ML-DFT (r2SCAN) predicts that CrMg₁₅ (P6̄m2) has a ρλ figure of merit along the worst transport axis of 18.1 ×10⁻¹⁶ Ω m².
ML-DFT (r2SCAN) predicts that Ca₁₅Cd₂₄InO₂Pt₁₂ (P1̄) has a ρλ figure of merit along the worst transport axis of 36.2 ×10⁻¹⁶ Ω m².
ML-DFT (r2SCAN) gives Ga₂Mg₃Rh₂ (R3̄m) a ρλ figure of merit along the worst transport axis of 22.8 ×10⁻¹⁶ Ω m².
ML-DFT (r2SCAN) gives LaLi₂Na₄O₈ (Cmmm) a ρλ figure of merit along the worst transport axis of 183 ×10⁻¹⁶ Ω m².
ML-DFT (r2SCAN) predicts that BiHf₄N₂Sb (C2/m) has a ρλ figure of merit along the worst transport axis of 32.4 ×10⁻¹⁶ Ω m².
ML-DFT (r2SCAN) gives AlCu₂Mg₇Pt₄Sr₃ (R3m) a ρλ figure of merit along the worst transport axis of 30.7 ×10⁻¹⁶ Ω m².
ML-DFT (r2SCAN) predicts that Ge₂Ru₃U (P6/mmm) has a ρλ figure of merit along the worst transport axis of 31.4 ×10⁻¹⁶ Ω m².
ML-DFT (r2SCAN) gives Sc3IrZn3Sn2 (P-62m) a ρλ figure of merit along the worst transport axis of 24.2 ×10⁻¹⁶ Ω m².
ML-DFT (r2SCAN) gives Nb3CrZn8 (Cm) a ρλ figure of merit along the worst transport axis of 44.1 ×10⁻¹⁶ Ω m².
ML-DFT (r2SCAN) predicts that Nb2Ti5Mo5 (C2/m) has a ρλ figure of merit along the worst transport axis of 14.6 ×10⁻¹⁶ Ω m².
ML-DFT (r2SCAN) predicts that Al₂PrRu₂ (I4/mmm) has a ρλ figure of merit along the worst transport axis of 21.3 ×10⁻¹⁶ Ω m².
ML-DFT (r2SCAN) gives UAuP2 (I4/mmm) a ρλ figure of merit along the worst transport axis of 79 ×10⁻¹⁶ Ω m².
ML-DFT (r2SCAN) predicts that Fe₂NbSn₂Ti₃ (P3m1) has a ρλ figure of merit along the worst transport axis of 39.5 ×10⁻¹⁶ Ω m².
ML-DFT (r2SCAN) gives As₄AuLa₂Rh₃ (P4̄m2) a ρλ figure of merit along the worst transport axis of 37.0 ×10⁻¹⁶ Ω m².
ML-DFT (r2SCAN) gives Ni₂PtY (I4/mmm) a ρλ figure of merit along the worst transport axis of 18.0 ×10⁻¹⁶ Ω m².
ML-DFT (r2SCAN) gives Nb₁₂Ni₃Ti (Pmmm) a ρλ figure of merit along the worst transport axis of 18.4 ×10⁻¹⁶ Ω m².
ML-DFT (r2SCAN) predicts that As₄CoPd₃Sr₂ (P4̄m2) has a ρλ figure of merit along the worst transport axis of 63 ×10⁻¹⁶ Ω m².
ML-DFT (r2SCAN) predicts that As₄Bi₃PdSr₂ (P4̄m2) has a ρλ figure of merit along the worst transport axis of 93 ×10⁻¹⁶ Ω m².
ML-DFT (r2SCAN) predicts that Mg6Ni12Sb8AsP3 (Immm) has a ρλ figure of merit along the worst transport axis of 29.7 ×10⁻¹⁶ Ω m².
ML-DFT (r2SCAN) gives Au₄CaInMg₂ (R3̄m) a ρλ figure of merit along the worst transport axis of 16.0 ×10⁻¹⁶ Ω m².
ML-DFT (r2SCAN) gives BiCu₈Y₃ (R3m) a ρλ figure of merit along the worst transport axis of 38.0 ×10⁻¹⁶ Ω m².
ML-DFT (r2SCAN) predicts that Ag₂GaIn₂ (C2/m) has a ρλ figure of merit along the worst transport axis of 14.0 ×10⁻¹⁶ Ω m².
ML-DFT (r2SCAN) predicts that Ca₃Ru₂ (R3̄) has a ρλ figure of merit along the worst transport axis of 68 ×10⁻¹⁶ Ω m².
ML-DFT (r2SCAN) predicts that AlRu₂Y₂ (C2/c) has a ρλ figure of merit along the worst transport axis of 29.8 ×10⁻¹⁶ Ω m².